# Values estimated by a neural network for known or invented materials

We ran ML-r²SCAN on Ca2Tb3Cu5Sb10 (P4/nmm, No. 129) and found that its imaginary dielectric function ε2(633 nm) is 12.4. We ran ML-r²SCAN on CaAu2Ga5 (P-31m, No. 162) and found that its imaginary dielectric function ε2(633 nm) is 30.5.